Output of a DFT surrogate:

According to ML-r2SCAN, orthorhombic Sm$_3$Y$_3$Ga$_{14}$Co$_4$ [Cmmm] has a plasmonic quality factor −ε$_1$/ε$_2$ at 633 nm of 0.00. According to ML-r²SCAN+rVV10, orthorhombic Sc$_4$ZnN$_2$ [Cmcm] has a plasmonic quality factor −ε$_1$/ε$_2$ at 633 nm of 0.00. According to ML-r2SCAN, orthorhombic Mo$_5$Li$_3$ [Cmmm] has a plasmonic quality factor −ε$_1$/ε$_2$ at 633 nm of 0.04. According to ML-r2SCAN, tetragonal Ca$_4$PtAg$_3$ [P4/mmm] has a plasmonic quality factor −ε$_1$/ε$_2$ at 633 nm of 1.22. At the ML-r2SCAN level, tetragonal Mg$_4$Zn$_5$Ni [P4/mmm] shows a plasmonic quality factor −ε$_1$/ε$_2$ at 633 nm of 1.25. According to ML-r2SCAN, monoclinic Ba$_4$YSe$_3$ [P2$_1$/c] has a plasmonic quality factor −ε$_1$/ε$_2$ at 633 nm of 0.00. According to ML-r2SCAN, ScZr4Co5 [Fmm2] has a plasmonic quality factor −ε$_1$/ε$_2$ at 633 nm of 0.00. At the ML-r2SCAN level, orthorhombic Ba$_4$RhIn$_2$ [Cmcm] shows a plasmonic quality factor −ε$_1$/ε$_2$ at 633 nm of 0.10.